# Predictions of a model fitted to DFT for real and hypothetical materials

We ran ML-r2SCAN+rVV10 with HSE06 band edges on cubic TiNiSn(100)/cubic MgS(100) and found that its band offset VBM(TiNiSn) − VBM(MgS) is 2.24 eV.